Surrogate-model predictions

## hexagonal Zr(10-11) on top of hexagonal MoSe2(0001)
estimated r²SCAN+rVV10 results
remark: this method failed a lab check: work of separation
ideal work of separation: 2.1 J/m2

## cubic YB12(110) on top of monoclinic PbTi3O7(100)
estimated r²SCAN+rVV10 results
remark: this method failed a lab check: work of separation
ideal work of separation: 1.2 J/m2

## orthorhombic PdGe(111) on top of rock-salt PaN(100)
estimated r²SCAN+rVV10 results
ideal work of separation: 2.45 J/m2

## Pm-3m LuMg(110) on Pnma TiSi(001)
estimated r²SCAN+rVV10 results
ideal work of separation: 2.51 J/m2

## I4/mcm CuAl2(101) on Pnnm OsP2(001)
estimated r²SCAN+rVV10 results
remark: this method failed a lab check: work of separation
ideal work of separation: 2.66 J/m2

## Ta-terminated tungsten carbide-type TaN(0001)/AgMg(110) interface
estimated r²SCAN+rVV10 results
remark: this method has passed no lab check, and failed one on pairs that react
ideal work of separation: 3.53 J/m2

## RuB2(110)/Cd(0001) interface
estimated r²SCAN+rVV10 results
remark: this method has passed no lab check, and failed one on pairs that react
ideal work of separation: 1.89 J/m2

## marcasite-type NiSb2(010) on top of orthorhombic Ta3N5(001)
estimated r²SCAN+rVV10 results
remark: this method failed a lab check: work of separation
ideal work of separation: 1.13 J/m2

## tetragonal Co2B(101) on top of cubic ScPd3(100)
estimated r²SCAN+rVV10 results
ideal work of separation: 3.94 J/m2

## rhombohedral Ni3S2(10-11) on top of tetragonal PbTiO3(100)
estimated r²SCAN+rVV10 results
remark: this method failed a lab check: work of separation
ideal work of separation: 1.2 J/m2

## hexagonal MgB2(10-11) on top of hexagonal ZrB2(10-11)
estimated r²SCAN+rVV10 results
ideal work of separation: 4.88 J/m2

## cubic V3Ge(100) on top of delafossite PtCoO2(11-20)
estimated r²SCAN+rVV10 results
ideal work of separation: 4.54 J/m2

## fcc Pt(111) on top of hexagonal CuAlO2(11-20)
estimated r²SCAN+rVV10 results
remark: this method failed a lab check: work of separation
ideal work of separation: 1.69 J/m2

## rock-salt HoN(100) on top of rhombohedral NaInS2(10-14)
estimated r²SCAN+rVV10 results
ideal work of separation: 0.62 J/m2

## tetragonal Nb3Si2(100) on top of D03 LaMg3(110)
estimated r²SCAN+rVV10 results
ideal work of separation: 2.55 J/m2

## hexagonal Tc(10-10) on top of orthorhombic AlInN2(110) [wurtzite (10-10)]
estimated r²SCAN+rVV10 results
remark: this method failed a lab check: work of separation
ideal work of separation: 2.68 J/m2

## tetragonal GeO2(101) on top of tetragonal BaTe3(100)
estimated r²SCAN+rVV10 results
ideal work of separation: 0.73 J/m2

## tetragonal NbP(103) on top of rhombohedral Sr2NBr(0001)
estimated r²SCAN+rVV10 results
remark: this method failed a lab check: work of separation
ideal work of separation: 0.37 J/m2

## η′-Cu6Sn5(110) on top of orthorhombic Ru5Si3(010)
estimated r²SCAN+rVV10 results
ideal work of separation: 3.26 J/m2

## orthorhombic AuSn4(110) on top of body-centered tetragonal In(001)
estimated r²SCAN+rVV10 results
ideal work of separation: 0.95 J/m2

## cubic LaMg(100) on top of hexagonal TiB2(10-12)
estimated r²SCAN+rVV10 results
ideal work of separation: 2.98 J/m2

## tetragonal V3B2(110) on top of orthorhombic SrN6(011)
estimated r²SCAN+rVV10 results
remark: this method failed a lab check: work of separation
ideal work of separation: 3.89 J/m2

## tetragonal MgAs4(101) on top of orthorhombic CaTiO3(010)
estimated r²SCAN+rVV10 results
ideal work of separation: 0.76 J/m2

## tetragonal Ir3Si(110) on top of orthorhombic Ta3N5(001)
estimated r²SCAN+rVV10 results
remark: this method failed a lab check: work of separation
ideal work of separation: 3.08 J/m2